Estimated by a model fitted to DFT

4H-SiC, silver replacing a carbon atom next to boron substituting for carbon | ML-HSE06 | binding energy in the neutral charge state 1.63 eV
B4 ZnO, complex of the Te-on-O substitution and Sn substituting for Zn at nearest-neighbour separation | ML-HSE06 | pair binding energy for a Fermi level at the conduction band's bottom 0.1 eV
cubic InP (F-43m), Al-on-In substitution immediately neighbouring a single C interstitial | ML-predicted HSE06 | equilibrium binding energy at the valence band's top 0.45 eV
cubic BN, La on B's site next to Sc on B's site | surrogate HSE06 | binding energy (positive if they attract) (La_B(0) + Sc_B(0) → La_B–Sc_B(0)) 0.21 eV
diamond-cubic Ge (Fd-3m), complex of a Na atom at an interstitial site and interstitial Na | ML-estimated HSE06 | binding energy (positive if they attract) (Na_i(+1) + Na_i(+1) + 2 e⁻ → Na_i–Na_i(0)) -0.01 eV
HfO2 (Pca21), silver atom occupying a hafnium site next to a nitrogen interstitial | ML-estimated HSE06 | neutral complex dissociation energy 4.21 eV
α-quartz SiO2 (P3221), F_O-Te_O pair | ML-predicted HSE06 | stabilization energy of the pair in F_O(+1) + Te_O(+2) → F_O–Te_O(+3) -0.76 eV
HfZrO4 (Pc), substitutional La on the Zr sublattice beside substitutional Ge on the Zr sublattice, an ordered alloy | surrogate HSE06 | binding energy (positive if they attract) (between neutral defects) 0.67 eV
A-La2O3, one Mg atom in place of a host La atom adjacent to Y at a site normally held by La | ML-predicted HSE06 | binding energy of the -1 complex 0.13 eV
bixbyite Y2O3, Sr at a site normally held by Y directly beside Hf on the Y sublattice | surrogate HSE06 | binding energy (positive if they attract) (Hf_Y(+1) + Sr_Y(-1) → Hf_Y–Sr_Y(0)) 0.38 eV
Si, defect pair of a vanadium interstitial and substitutional palladium | estimated DFT-HSE06 | binding energy (positive if they attract) (Fermi level at the valence band's top) 0.46 eV
anatase TiO2, Nb on Ti's site next to Zr on Ti's site | surrogate HSE06 | binding energy when E_F lies at the conduction band's bottom -0.04 eV